Surrogate-model predictions

Within surrogate r²SCAN+rVV10, a Cu2SnTe3(010)/Ti5Te4(110) stack is found to have a separation work of 0.5 J/m².
a V3B4(001)/BaSnF6(11-20) stack was studied in surrogate r²SCAN+rVV10 (remark: this method failed a lab check: work of separation), where its separation work equals 1.7 J/m².
a Ta2Ni(110)/V2C(010) stack was studied in surrogate r²SCAN+rVV10, where its separation work equals 5.6 J/m².
Pbcn V2C(110) on F-43m InP(110) was studied in surrogate r²SCAN+rVV10 (remark: this method failed a lab check: work of separation), where its separation work equals 3.7 J/m².
Within surrogate r²SCAN+rVV10, a Na(111)/CuAl(10-1) stack is found to have a separation work of 1.3 J/m².
Within surrogate r²SCAN+rVV10, a cubic PbTiO3(110)/KNbO3(010) stack is found to have a separation work of 2.5 J/m².
Within surrogate r²SCAN+rVV10, P63/mcm Y5Ge3(10-10) on Fm-3m Pt(111) is found to have a separation work of 4.4 J/m².
a PdGe(101)/ZrGe(010) stack was studied in surrogate r²SCAN+rVV10, where its separation work equals 2.4 J/m².
a TmTl(100)/LaPb3(100) stack was studied in surrogate r²SCAN+rVV10, where its separation work equals 2 J/m².
Within surrogate r²SCAN+rVV10, a Ti3InN(100)/CaSe(100) stack (remark: this method failed a lab check: work of separation) is found to have a separation work of 1.3 J/m².
a MoC(11-20)/Re(10-11) stack was studied in surrogate r²SCAN+rVV10, where its separation work equals 6.2 J/m².
Within surrogate r²SCAN+rVV10, a FePd(101)/CaPtO3(001) stack (remark: this method failed a lab check: work of separation) is found to have a separation work of 1.7 J/m².
an Y5Si3(10-10)/Na(100) stack was studied in surrogate r²SCAN+rVV10, where its separation work equals 0.9 J/m².
Within surrogate r²SCAN+rVV10, a ZrTe3(001)/Zr3Te(100) stack is found to have a separation work of 2.1 J/m².
an YB6(111)/RuAl(100) stack was studied in surrogate r²SCAN+rVV10, where its separation work equals 4.3 J/m².
Within surrogate r²SCAN+rVV10, a PaN(111)/Hf2Si(211) stack is found to have a separation work of 3.2 J/m².